orthorhombic Fr2AcLaBe2Se6 in Pbcn
functional: ML-r²SCAN+rVV10
energy of formation: -1.65 eV/atom

SiY2Se5 in P-4m2, (001) surface
functional: ML-DFT (r2SCAN)
ionization energy: 5.92 eV

orthorhombic CsScMgSe3 (cesium scandium magnesium selenide) in Cmcm
functional: ML-r²SCAN+rVV10
hole mass: 0.80 m_e

trigonal CsRb3K2Sb2 (cesium rubidium potassium antimonide) in P3m1, Ga(Sb)
functional: an ML model of the study of a defect (r²SCAN, against HSE06's band edges)
remark: further charges may be stable
defect's formation energy in mid-gap, under the growth that favours it: 1.24 eV

orthorhombic La3HgO2 (lanthanum mercury oxide) in Immm
functional: ML-hybrid DFT (HSE06)
estimated band gap: 0.00 eV

trigonal SnH6S2Cl6 in P321
functional: ML-r²SCAN+rVV10
estimated band gap: 3.00 eV

HfN(100)/Au2O3(100) Schottky contact
functional: ML-r²SCAN+rVV10 with HSE06 band edges
remark: this method failed a lab check
electron barrier: 1.20 eV

NiZn/Si(111) metal-semiconductor junction, with segregated Se
functional: ML-r²SCAN with HSE06 band edges
remark: this method failed a lab check
electron barrier: 0.38 eV

ScPtGa2 in Cmcm
functional: ML-DFT (r2SCAN)
shear modulus: 61 GPa

monoclinic MgTiN2 (magnesium titanium nitride) in Cm, (152) surface plane, from the bulk band edges
functional: ML-DFT (r2SCAN)
ionization energy: 4.30 eV

monoclinic MgAl2SiN4(110) slab in P2_1/m
functional: ML-DFT (r2SCAN)
surface energy: 2.05 J/m2

As31Ge16Se37Si16 glass
functional: ML-r²SCAN+D3
remark: a learned potential made the glass
formation energy: -0.10 eV/atom

Rh(001) on KCl(110) (rock salt type)
functional: ML-r²SCAN+rVV10 with HSE06 band edges
electron barrier: 2.57 eV

triclinic AgSeF6 in P-1, Ag/Se site exchange, charge: 0
functional: ML-DFT (r2SCAN)
energy to exchange two nearby atoms: 1.10 eV

orthorhombic Hf-Mo compound Hf3Mo13 in Amm2
functional: ML-DFT (r2SCAN)
shear modulus: 98 GPa

cubic Ga3GdO (gallium gadolinium oxide) in Pm-3m, (221) surface plane
functional: ML-DFT (r2SCAN)
work function: 3.69 eV

tetragonal Tl2PdAl2Si3Se12 in I4/mcm, P(Se)
functional: an ML model of the study of a defect (r²SCAN, against HSE06's band edges)
remark: further charges may be stable
defect's formation energy in mid-gap, under the growth that favours it: 1.55 eV

Rh(Se) alloy at 600 K
functional: ML-DFT (r2SCAN)
free energy of segregation to grain boundaries: -1.11 eV

Li6MgAg2Sn4Hg3Te16 in R-3
functional: ML-r²SCAN+rVV10
mean electron mass: 0.242 m_e

Si0.56Al0.23Y0.21O1.78 glass
functional: ML-r²SCAN with HSE06's shift
remark: a learned potential made the glass; this method failed a lab check
estimated Tauc gap: 6.53 eV

GeBOxNy glass (Ge:B = 64:36, O:N = 79:21)
functional: ML-DFT (r2SCAN)
remark: a learned potential made the glass
static dielectric constant: 6.24

rhombohedral AgPaO3 (silver protactinium oxide) in R-3c, Va(O)⁰, O-rich chemical potentials
functional: ML-DFT (r2SCAN)
defect formation energy: 4.60 eV

LiYW3O8 in Cm
functional: ML-r²SCAN+U
energy of formation: -2.44 eV/atom

Cd(0001)/single-layer HfSe2 junction
functional: ML-r²SCAN+rVV10
unrelaxed work of separation: 0.52 J/m²